Compound & Space group & Case & Method & Remark & Result \\
\hline
rhombohedral Al1 As7 Hf12 & R3̄ & neutral V_As defect, arsenic-rich environment & ML-r2SCAN & - & formation energy 3.92 eV \\
orthorhombic Be7 Ge1 N6 & Ibam & - & ML-r2SCAN & - & static dielectric constant κ 12.4 \\
cubic In1 Sr1 & Pm3̄m & - & ML-r2SCAN & - & shear modulus μ 19.0 GPa \\
I4/mmm In(110)/I4̄2d ZnGeP₂(100) stack & - & - & ML-r2SCAN+rVV10 & this method failed a lab check & W_sep 1.11 J/m^2 \\
amorphous Al61Mg39 oxide & - & - & ML-r2SCAN & a learned potential made the glass & formation energy per atom -3.01 eV per atom \\
tetragonal Co14 F37 Fe1 In1 Pb2 & I422 & - & ML-r2SCAN & - & estimated electronic band gap 1.00 eV \\
trigonal Cr8 Sc3 Ti1 & P3m1 & - & ML-r2SCAN & - & unscreened plasma frequency 2.22 eV \\
monoclinic Ce1 Cs2 Rh2 S6 & C2/m & - & ML-r2SCAN+rVV10 & - & electron band mass 12.1 mₑ \\
monoclinic Cr1 O8 P2 Rh1 & P2₁/m & - & ML-r2SCAN+U & - & K_0 87 GPa \\
orthorhombic Au4 Cu12 Mg15 Pt2 & Cmm2 & - & ML-r2SCAN & - & unscreened plasma frequency 6.33 eV \\
tetragonal Ir1 O4 V1 & I4₁md & - & ML-HSE06 & - & estimated electronic band gap 0.79 eV \\
amorphous Si₀.₅₇Al₀.₄₃O₀.₇N₀.₇₃ & - & - & ML-r2SCAN+rVV10 & a learned potential made the glass & Young's modulus (Y) 182 GPa \\
triclinic Ag1 Ga1 O2 Sn1 & P1 & - & ML-r2SCAN+rVV10 & - & enthalpy of formation -1.29 eV per atom \\
monolayer GeSe on Ni(100) & - & - & ML-r2SCAN+rVV10 with HSE06 band edges & this method failed a lab check & electron Schottky barrier 0.80 eV \\
amorphous Ag31S23Se46 & - & - & ML-r2SCAN+rVV10 & a learned potential made the glass & Young's modulus (Y) 28.5 GPa \\
film of SrVO₃ on Ge(111) & - & - & ML-r2SCAN & - & interfacial energy -0.10 J/m^2 \\
cubic Hf2 Hg2 Nd1 Ti1 V2 & Fm3̄m & - & ML-r2SCAN & 4f levels left out & estimated electronic band gap 0.00 eV \\
amorphous Sb₁₆Te₃Se₄₄S₃₇ (at.%) & - & - & ML-HSE06 & a learned potential made the glass & estimated bandgap energy with band tails omitted 1.78 eV \\
Hf2CaZnN & P4/mmm & - & ML-r2SCAN+rVV10 & - & enthalpy of formation -0.81 eV per atom \\
amorphous Al50Ge34La16 oxide & - & - & ML-r2SCAN & a learned potential made the glass & ε_s 11.0 \\
monoclinic O4 S1 Sr2 W1 & P2₁/c & - & ML-r2SCAN, quasi-harmonic to first order & - & average linear CTE at 300 K (r2SCAN) 12.0 ×10⁻⁶ K⁻¹ \\
monoclinic Li1 O8 Rh1 S2(101̄) slab & C2/m & - & ML-r2SCAN & - & IP 7.10 eV \\
CaSi on amorphous HfO2 & - & - & ML-r2SCAN & a learned potential made the glass & work of separation W_sep without relaxation 2.52 J/m^2 \\
amorphous Al₂O₃–SiO₂–P₂O₅–K₂O (37.6 mol% Al₂O₃, 40 mol% SiO₂, 14.4 mol% P₂O₅, 8 mol% K₂O) & - & - & ML-r2SCAN & a learned potential made the glass & ε_s 5.47 \\